# Approximate values from a learned model for real and hypothetical materials

compound; space group; system; method; remark; result
Cu2HfO3; P-1, no. 2; -; ML-HSE06; -; predicted energy band gap 2.56 eV
CaScZn4Co2Ru; R3m; (01-15) surface; ML-r²SCAN; -; electron work function 3.62 eV
glassy P0.54Ge0.24Mg0.22O2.05; -; -; ML-r²SCAN with HSE06's shift; "a learned potential made the glass; this method failed a lab check"; predicted Tauc band gap 5.78 eV
CuIn4O12; C2, no. 5; -; ML-r²SCAN+U; -; modulus of rigidity (G) 45.6 GPa